Output of a DFT surrogate for real and hypothetical materials.

At the ML-r2SCAN level, amorphous SiO2/HfO2 with a mixed-oxide dipole layer (75% Tb, 25% Ac) (remark: a learned potential made the glass; this method failed a lab check; the HfO2 is largely crystalline) shows a threshold shift of -0.466 V.

According to ML-r2SCAN, amorphous SiO2/HfO2 with an oxide layer of 75% Al and 25% B (remark: a learned potential made the glass; this method failed a lab check; the HfO2 is largely crystalline) has a threshold shift of 0.136 V.

At the ML-r2SCAN level, amorphous SiO2/HfO2 with a mixed-oxide dipole layer (75% Th, 25% Zr) (remark: a learned potential made the glass; this method failed a lab check; the HfO2 is largely crystalline) shows a threshold shift of -0.334 V.

According to ML-r2SCAN, amorphous SiO2/HfO2 with a mixed-oxide dipole layer (75% B, 25% V) (remark: a learned potential made the glass; this method failed a lab check; the HfO2 is largely crystalline) has a threshold shift of -0.163 V.

At the ML-r2SCAN level, amorphous SiO2/HfO2 with a mixed-oxide dipole layer (75% Nb, 25% V) (remark: a learned potential made the glass; this method failed a lab check; the HfO2 is largely crystalline) shows a threshold shift of -0.276 V.

At the ML-r2SCAN level, amorphous SiO2/HfO2 with a mixed-oxide dipole layer (75% Ba, 25% B) (remark: a learned potential made the glass; this method failed a lab check; the HfO2 is largely crystalline) shows a threshold shift of -1.221 V.

At the ML-r2SCAN level, amorphous SiO2/HfO2 with a mixed-oxide dipole layer (75% V, 25% In) (remark: a learned potential made the glass; this method failed a lab check; the HfO2 is largely crystalline) shows a threshold shift of -0.179 V.

According to ML-r2SCAN, amorphous SiO2/HfO2 with a mixed-oxide dipole layer (75% Th, 25% Li) (remark: a learned potential made the glass; this method failed a lab check; the HfO2 is largely crystalline) has a threshold shift of -0.586 V.

According to ML-r2SCAN, amorphous SiO2/HfO2 with a mixed-oxide dipole layer (75% P, 25% W) (remark: a learned potential made the glass; this method failed a lab check; the HfO2 is largely crystalline) has a threshold shift of -0.462 V.

At the ML-r2SCAN level, amorphous SiO2/HfO2 with an oxide layer of 50% Nb and 50% Te (remark: a learned potential made the glass; this method failed a lab check; the HfO2 is largely crystalline) shows a threshold shift of -0.635 V.

According to ML-r2SCAN, amorphous SiO2/HfO2 with a mixed-oxide dipole layer (75% Be, 25% W) (remark: a learned potential made the glass; this method failed a lab check; the HfO2 is largely crystalline) has a threshold shift of 0.095 V.

According to ML-r2SCAN, an amorphous SiO2–HfO2 dielectric stack incorporating an interlayer of sodium oxide (remark: a learned potential made the glass; this method failed a lab check; the HfO2 is largely crystalline) has a threshold shift of -1.634 V.